- Pt₄Ni₄V(100) slab (P1, #1): ML-r²SCAN work function 4.95 eV